Learned estimates of DFT results for known or invented materials (not calculations).

[ML-RPBE] Pt13B2 (P-1), (-112) surface: S adsorption energy (RPBE) = -1.4 eV